Surrogate-model predictions for real and hypothetical materials.

1. AuP (gold phosphide) (P2₁/c), at 300 kelvin: ML-r2SCAN meta-GGA lattice contribution to thermal conductivity in the isotopically pure limit 10.5 W m⁻¹ K⁻¹
2. double perovskite Ca₂ZnWO₆: ML-r2SCAN meta-GGA r2SCAN-BTE orientationally averaged lattice thermal conductivity at 300 K in the isotopically pure limit 3.5 W m⁻¹ K⁻¹
3. La₂Zn₂O₅ (lanthanum zinc oxide) (C2/c): ML-r2SCAN meta-GGA r2SCAN-BTE orientationally averaged lattice thermal conductivity at 300 K in the isotopically pure limit 2.08 W m⁻¹ K⁻¹
4. NaCaAl₃N₄ (sodium calcium aluminum nitride) (I4₁/a): ML-r2SCAN meta-GGA r2SCAN-BTE orientationally averaged lattice thermal conductivity at 300 K in the isotopically pure limit 4.4 W m⁻¹ K⁻¹
5. Rb₃Bi₂Cl₉ (rubidium bismuth chloride) (P321): ML-r2SCAN+rVV10 r2SCAN-BTE orientationally averaged lattice thermal conductivity at 300 K in the isotopically pure limit 0.324 W m⁻¹ K⁻¹
6. TlGa₂SbS₄ (P3₁21), temperature: 300: ML-r2SCAN meta-GGA r2SCAN-BTE orientationally averaged lattice thermal conductivity at 300 K in the isotopically pure limit 0.69 W m⁻¹ K⁻¹
7. Rb₅Ag₂H₁₆Rh₂Au (P-3m1), at 300 kelvin: ML-r2SCAN meta-GGA lattice contribution to thermal conductivity in the isotopically pure limit 0.96 W m⁻¹ K⁻¹
8. Na₃Ta₂NbO₉ (sodium tantalum niobium oxide) (R-3): ML-r2SCAN meta-GGA r2SCAN-BTE orientationally averaged lattice thermal conductivity at 300 K in the isotopically pure limit 2.77 W m⁻¹ K⁻¹